Please note that all values here are machine-learned estimates of the indicated method's results, not actual calculations or measurements. Some random noise has been added.

With exchange and correlation described by estimated HSE06, the pair binding energy (neutral charge states, negative if unbound) for the Zr-on-Ge substitution and Cl on the Ge sublattice side by side in germanium is 2.4 eV.
Next is a vacancy with two Al and one B on neighbouring lattice sites in Si, where estimated HSE06 puts the total neutral-cluster binding energy at 2.8 eV.
Based on estimated HSE06, the total binding energy for a dopant-vacancy complex of composition SbBe3V in Ge (remark: all defects neutral) is estimated at about 3.7 eV.
The estimated HSE06 prediction for the total binding energy (fully separated minus clustered, neutral charge states throughout) of the vacancy-centred Ga2BiV cluster in silicon is 4.9 eV.
If you need the defect-pair binding energy for a complex of a single H atom replacing Si and the W interstitial at nearest-neighbour separation in SiGe, ordered as zinc blende (the real alloy is random) (remark: all defects neutral), estimated HSE06 gives 1.70 eV.
Estimated binding energy of the added interstitial for the defect in germanium made by adding the N interstitial to the AsV complex (remark: all defects neutral) (estimated HSE06): 3.4 eV.
Based on estimated HSE06, the total binding energy for the Sb2N2V cluster in germanium (remark: all defects neutral) is estimated at 6.42 eV.
If you need the overall binding energy for a cluster of two Mg and two B substituted next to a vacancy in Si (Fd-3m) (remark: all defects neutral), estimated HSE06 gives about 4.77 eV.
Estimated HSE06 interstitial trapping energy for the Mo_i defect held at a vacancy with four As on neighbouring lattice sites in Ge (remark: all defects neutral): about 1.8 eV.
Within the estimated HSE06 approximation, the pairing energy (isolated neutral defects minus neutral pair, positive if bound) for Li occupying one Ge site adjacent to Bi at a site normally held by Ge in SiGe, ordered as zinc blende (the real alloy is random) takes the value about 2.14 eV.
For a system consisting of the nearest-neighbour pair of interstitial Co and one Co atom in an interstitial position in SiGe, ordered as zinc blende (the real alloy is random), the estimated HSE06 binding energy (energy released when two neutral defects form a neutral pair) is 1.22 eV.
Using estimated HSE06, we find that the binding energy (cost of moving the two defects far apart, all species neutral) for the 1NN complex of C substituting for Ge with interstitial Ru in germanium is about 0.93 eV.
This section concerns interstitial Zr with the Sc_Si substitutional defect as its nearest neighbour in SiGe, whose binding energy (energy released when two neutral defects form a neutral pair) in estimated HSE06 is 1.9 eV.
In this work, the incremental interstitial binding energy for a single Sc interstitial added to the dopant-decorated vacancy As3V in silicon (remark: all defects neutral) at the estimated HSE06 level is 3.3 eV.
